Estimated by a model fitted to DFT

Within ML-estimated HSE06, the Ca_Sn-Nb_Sn associate in rutile stannic oxide (remark: shallow levels aren't counted) is found to have a (+/0) level's depth below the conduction band minimum of 2.38 eV.
Cd on La's site next to interstitial N in hexagonal La2O3 [P-3m1] was studied in ML-estimated HSE06 (remark: shallow levels aren't counted), where its (4+/2+) level's depth below the conduction band minimum equals 4.32 eV.
The C_O-Vac_Ga associate in beta-gallium(III) oxide [C2/m] was studied in ML-predicted HSE06 (remark: shallow levels aren't counted), where its (-/3-) level's depth below the conduction band minimum equals 0.11 eV.
The La_Hf-N_i associate in m-hafnia was studied in surrogate HSE06 (remark: shallow levels aren't counted), where its (3+/2+) level's depth below the conduction band minimum equals 5.38 eV.
The B_In-Co_i associate in c-indium(III) oxide was studied in surrogate HSE06 (remark: shallow levels aren't counted), where its (3+/2+) level's depth below the conduction band minimum equals 1.48 eV.
The Se_O-Cr_i associate in cubic scandia was studied in estimated HSE06 (remark: shallow levels aren't counted), where its (5+/3+) level's depth below the conduction band minimum equals 4.78 eV.
Li on Ga's site next to Te on As's site in zinc-blende GaAs [F-43m] was studied in ML-predicted HSE06 (remark: shallow levels aren't counted), where its (0/-) level's depth below the conduction band minimum equals 1.28 eV.
The K_Al-Li_Al associate in alpha-aluminum oxide was studied in surrogate HSE06 (remark: shallow levels aren't counted), where its (-/2-) level's depth below the conduction band minimum equals 6.05 eV.